Machine-learning estimates:

[ML-r2SCAN+rVV10] GaSb(110) [F-43m] grown on PbTiO3(210) [P4mm] (remark: this method failed a lab check): ideal work of separation (W_sep) = 0.7 J m-2
[ML-r2SCAN meta-GGA] monoclinic Ga2GeO5 (No. 15) (remark: without LO-TO splitting): ω_max(Γ) = 819 cm⁻¹
[ML-r2SCAN meta-GGA] orthorhombic W2CaS(112) surface (No. 63): specific surface energy = 1.3 J m-2
[ML-r2SCAN meta-GGA] LiSr2AtO6 (C2/m): effective mass of holes = 2.3 mₑ
[ML-r2SCAN meta-GGA] orthorhombic In5Cu6Cd (No. 71): formation energy = 0.0 eV atom⁻¹
[ML-PBEsol+SOC] TiAuSn (P63mc): room-temperature resistivity = 127 μΩ cm
[ML-r2SCAN meta-GGA] tetragonal Pt13Ir13Mn5Hf3 (No. 123): predicted E_gap = 0.0 eV
[ML-r2SCAN+rVV10] R-3m Y2C(10-14) on Fm-3m Co(100) (remark: this method failed a lab check): ideal work of separation (W_sep) = 2.7 J m-2